According to ML-r2SCAN, a (001)-oriented surface of Au₇IrLa₆Ru₂ (No. 81) has a work function Φ of 3.56 eV.
At the ML-r2SCAN level, a (131)-oriented surface of In₃Pt₁₀Sb₃ (No. 35) shows an E_surf of 1.10 J/m².
At the ML-r2SCAN level, Pb2SrWO8 (Cmmm) shows a m_h of 2.05 m0.
According to ML-r2SCAN+rVV10, a (112̄2)-oriented surface of GaI₄Tl (No. 143) (from the bulk band edges) has an ionization energy of 6.45 eV.
At the ML-HSE06 + spin-orbit coupling level, the InAs₀.₃₇₅P₀.₆₂₅–Al₀.₃₇₅Ga₀.₆₂₅Sb heterointerface (substrate: InAs₀.₈₁₂₅P₀.₁₈₇₅(110)) (remark: this method failed a lab check) shows a valence band discontinuity ΔE_v (positive if higher in InAs₀.₃₇₅P₀.₆₂₅) of -0.75 eV.
According to ML-r2SCAN, AlNi₃Zn₂ (No. 164) has a plasma frequency of 6.51 eV.
According to ML-r2SCAN, a (131)-oriented surface of Hf₃NSi (No. 63) has a work function Φ of 3.74 eV.
At the ML-r2SCAN+rVV10 level, amorphous Al46B22Si21Ge11 oxide (remark: a learned potential made the glass) shows a dens. of 2.77 g/cm³.
At the ML-HSE06 level, Cd₅O₆Zn (No. 12) shows an estimated electronic band gap of 0.99 eV.
At the ML-r2SCAN+U level, ordered Na₀.₅Li₀.₅MnF₃ (No. 2) shows a shear modulus G of 23.5 GPa.
At the ML-HSE06 + spin-orbit coupling level, In0.375Ga0.625As0.5Sb0.5/Al0.1875Ga0.8125Sb on In0.125Al0.875Sb(001) (remark: this method failed a lab check) shows a valence band discontinuity ΔE_v (positive if higher in In₀.₃₇₅Ga₀.₆₂₅As₀.₅Sb₀.₅) of -0.07 eV.
According to ML-r2SCAN, CuGa₂Si₂Zn₄ (No. 225) has a bulk elastic modulus of 85 GPa.